Surrogate-model predictions

surrogate r2SCAN+rVV10 run on terbium monotelluride (100)/palladium (111) stack finished: work of separation (WoS) = 2.78 J m⁻²
surrogate r2SCAN+rVV10 run on copper(II) sulfide (0001)/potassium (100) stack finished: work of separation (WoS) = 1.53 J m⁻²
surrogate r2SCAN+rVV10 run on actinium (111)/HfMo2 (111) stack finished: work of separation (WoS) = 3.04 J m⁻²
surrogate r2SCAN+rVV10 run on F-43m CdTe(110) on Cmcm BaZnOS(110) finished: work of separation (WoS) = 0.8 J m⁻²
surrogate r2SCAN+rVV10 run on P63/mmc Ta2GaC(0001) on Fm-3m Be2C(111) (remark: this method failed a lab check: work of separation) finished: work of separation (WoS) = 4.67 J m⁻²
surrogate r2SCAN+rVV10 run on ruthenium (0001)/indium nitride (0001)A stack (remark: this method failed a lab check: work of separation) finished: work of separation (WoS) = 3.47 J m⁻²
surrogate r2SCAN+rVV10 run on ceria (110)/zinc germanium arsenide (110) stack finished: work of separation (WoS) = 1.37 J m⁻²
surrogate r2SCAN+rVV10 run on Pbcn V2C(010) on Pm-3m AuZn(111) finished: work of separation (WoS) = 3.14 J m⁻²
surrogate r2SCAN+rVV10 run on TiIr3 (111)/osmium (10-11) stack finished: work of separation (WoS) = 6.33 J m⁻²
surrogate r2SCAN+rVV10 run on gallium(III) selenide (010)/platinum dioxide (010) stack finished: work of separation (WoS) = 1.27 J m⁻²
surrogate r2SCAN+rVV10 run on KDyS2 (0001)/magnesium stannide (111) stack finished: work of separation (WoS) = 0.71 J m⁻²
surrogate r2SCAN+rVV10 run on P-3m1 Ag2F(10-10) on P212121 BaGeO3(001) (remark: this method failed a lab check: work of separation) finished: work of separation (WoS) = 1.04 J m⁻²
surrogate r2SCAN+rVV10 run on lanthanum yttrium oxide (001)/lanthanum lutetium oxide (001) stack finished: work of separation (WoS) = 2.77 J m⁻²
surrogate r2SCAN+rVV10 run on platinum (111)/barium magnesium tungstate (100) stack (remark: this method failed a lab check: work of separation) finished: work of separation (WoS) = 1.23 J m⁻²
surrogate r2SCAN+rVV10 run on Cu15Si4 (110)/sodium selenide (110) stack (remark: this method failed a lab check: work of separation) finished: work of separation (WoS) = 1.26 J m⁻²
surrogate r2SCAN+rVV10 run on Ca(111) on B-ended ReB2(0001) (rhenium diboride structure) (remark: this method has passed no lab check, and failed one on pairs that react) finished: interfacial cleavage energy = 2.74 J m⁻²